Rough figures, taken from calculations and perturbed at random

corundum (Al2O3), Cl on O's site next to N on O's site by approximate HSE06 => transition level above valence band (+2/+1) 1.05 eV
alpha-quartz SiO2 (P3221), nearest-neighbour configuration of C on the Si sublattice and Ge on the Si sublattice by approximate HSE06 (remark: the host may rearrange around C_Si–Ge_Si(-2)) => 0/-2 charge-state transition energy above the VBM 6.48 eV
B4 ZnO, complex of substitutional sodium on the zinc sublattice and an oxygen vacancy by approximate HSE06 => position of the +1/-1 level above the VBM 2.03 eV
β-Ga2O3 (C2/m), Li at a Ga site beside Li in place of one Ga atom by approximate HSE06 (remark: the host may rearrange around Li_Ga–Li_Ga(+2); the host may rearrange around Li_Ga–Li_Ga(+1)) => transition level above valence band (+2/+1) 0.79 eV
Hf0.5Zr0.5O2 in hafnia's polar orthorhombic form, with Hf and Zr in alternate (001) planes, 1NN complex of Si on the Hf sublattice with N at a site normally held by O by approximate HSE06 (remark: N_O–Si_Hf(+4) has rearranged away from the named sites) => location of ε(+4/+3) above the valence band edge 1.82 eV
monoclinic HfO2, complex of a S_O substitution and a N_i interstitial by approximate HSE06 (remark: S_O–N_i(+8) may not be converged; S_O–N_i(+6) may not be converged; S_O–N_i can rearrange into a lower defect; a level of S_O–N_i may be missing) => +8/+6 level relative to the VBM 0.5 eV
β-Si3N4 (P63/m), nearest-neighbour pair of the Si vacancy and the O interstitial by approximate HSE06 (remark: v_Si–O_i(-1) can rearrange into a lower defect; v_Si–O_i(-2) can rearrange into a lower defect; v_Si–O_i can rearrange into a lower defect) => energy of the -1/-2 transition above the valence band top 2.55 eV
2H-AlN, substitutional S on the N site adjacent to substitutional Ge on the Al site by approximate HSE06 => +2/0 level, VBM-referenced 3.98 eV
4H-SiC, single S atom replacing C in the first coordination shell of one B atom in place of a host C atom by approximate HSE06 => position of the +1/0 level above the VBM 3.09 eV